Predictions of a model fitted to DFT (not simulated directly)

When tetragonal BaSrTi₂O₆(110) [perovskite (100)] covered by cubic ZrMo₂(110) is calculated with ML-r2SCAN+rVV10 with HSE06 band edges (remark: this method failed a lab check), the electron Schottky barrier is 0.18 eV.
We ran ML-DFT (r2SCAN) on a neutral O vacancy in Pb2PaVO6 (P21/c) (O-rich) and found that its formation energy E_f is 4.97 eV.
We ran ML-hybrid DFT (HSE06) on AlBa₃GdO₆ (No. 167) and found that its clamped-ion dielectric permittivity ε(∞) is 3.76.
When F₆RhZn (01-12) (No. 148) (from the bulk band edges) is calculated with ML-hybrid DFT (HSE06), the ionisation energy is 10.00 eV.